compound; symmetry; case; theory; remark; result
K3Y2USb6; C2/m, no. 12; -; ML-r2SCAN+rVV10; -; hole effective mass mh* 1.35 mₑ
K3La(PO4)2; P2_1, no. 4; (10-1) facet, from the bulk band edges; ML-HSE; -; IP 6.17 eV
aluminium phosphate (AlPO4); Imma, no. 74; (001) facet; ML-r2SCAN+rVV10; -; IP 8.39 eV
ZnAg2As2SeS4; P-1, no. 2; -; ML-HSE; -; estimated band-gap energy 2.14 eV
amorphous In0.38S0.62; -; -; ML-r2SCAN+rVV10; a learned potential made the glass; energy of formation ΔEf -0.65 eV/atom
P4_2/ncm AuI(001) on a Pnma Mg2SiO4(010) substrate; -; -; ML-r2SCAN+rVV10 with HSE06 band edges; -; Ev(film) - Ev(substrate) 2.34 eV
VAlTe2; I-42d, no. 122; -; ML-GW (G0W0@HSE06); -; estimated band-gap energy 1.08 eV
BiInO3/PbHfO3 heterojunction, coherently strained to (001)-oriented AgTa0.25Nb0.75O3; -; -; an ML model of a dielectric-dependent hybrid+SOC; this method failed a lab check; Ec(second layer) - Ec(first layer) -0.29 eV
amorphous Ge0.14Si0.06Te0.8; -; -; an ML model of a learned potential; -; ρ 5.24 g cm⁻³
F-43m AlAs(110) on P-6m2 WN(10-10); -; -; ML-r2SCAN+rVV10; this method failed a lab check; ideal work of separation 0.79 J m-2
amorphous In0.13Si0.44Se0.43; -; -; ML-r2SCAN with HSE06's shift; "a learned potential made the glass; this method failed a lab check"; estimated optical band gap (Tauc) 1.34 eV
bilayer VONi2; -; -; ML-r2SCAN+rVV10; this method failed a lab check; W_sep 0.434 J m-2
Li2BiGe; R-3m, no. 166; (0001) facet; ML-r²SCAN; -; surface energy per unit area 0.33 J m-2
Sc2Sb on top of AlGaN2(000-1); -; -; ML-r²SCAN; -; energy per unit interface area -0.71 J m-2
amorphous N43O29Si28 oxide; -; -; ML-r2SCAN+rVV10; a learned potential made the glass; ρ 3.05 g cm⁻³
Pd2Au3Sn2; Cm; -; ML-r²SCAN; -; formation enthalpy -0.23 eV/atom
amorphous Fe0.87Cu0.06N0.07; -; -; ML-r²SCAN; a learned potential made the glass; energy of formation ΔEf 0.12 eV/atom
ZnFeS2; P-4m2, no. 115; -; ML-r2SCAN+rVV10; -; lattice contribution to the thermal conductivity at 300 K (directional average, single isotope per element, r2SCAN + BTE) 26.7 W/m-K
Ru3Bi deposited on amorphous SiO2; -; -; ML-r²SCAN; "a learned potential made the glass; this method failed a lab check"; effective work function 4.05 eV
Fe solute in Co at 900 K; -; -; ML-r²SCAN; -; grain boundary segregation free energy -0.16 eV
Rb4CaP; P-3m1, no. 164; -; ML-r²SCAN; -; estimated band-gap energy 0.00 eV
PdO2; Pbca; Pd and O on each other's sites, charge: 0; ML-r2SCAN+rVV10; -; energy cost of swapping two nearby atoms 5.32 eV
P-3m1 Sc2C(0001) on P-43m Cu3TaSe4(110); -; -; ML-r2SCAN+rVV10 with HSE06 band edges; this method failed a lab check; Ec − EF at the interface 0.62 eV
Tl solute in Ni at 600 K; -; -; ML-r²SCAN; -; grain boundary segregation free energy -0.98 eV
In0.6875Al0.3125As0.6875Sb0.3125/In0.8125Ga0.1875As0.4375Sb0.5625 on InAs(001); -; -; ML-HSE06+SOC; this method failed a lab check; Ec(second layer) - Ec(first layer) -0.17 eV
K3BSi2S7; P6_3/mmc, no. 194; -; ML-r²SCAN; without LO-TO splitting; ω_max(Γ) 807 cm⁻¹
Ra3As2S8; P-3m1; -; ML-r2SCAN+rVV10; -; hole effective mass mh* 0.91 mₑ
In0.3125Ga0.6875As0.1875Sb0.8125/InP0.6875Sb0.3125 heterojunction, coherently strained to (001)-oriented GaAs; -; -; ML-HSE06+SOC; this method failed a lab check; Ec(second layer) - Ec(first layer) -0.22 eV
copper cadmium germanium sulfide (Cu2CdGeS4); Pmn2_1, no. 31; (110) facet, from the bulk band edges; ML-r²SCAN; -; IP 4.91 eV
CrSbO5; C2/c, no. 15; -; ML-r2SCAN+U; -; shear modulus 40.4 GPa
ZrPdGe2; P4/nmm, no. 129; (001) facet; ML-BEEF-vdW, on RPBE's structures; -; OH adsorption energy (BEEF-vdW) -0.38 eV
R-3m Ti5Al2C3(0001)/I-42d CuGaS2(110); -; -; ML-r2SCAN+rVV10; this method failed a lab check; ideal work of separation 3.14 J m-2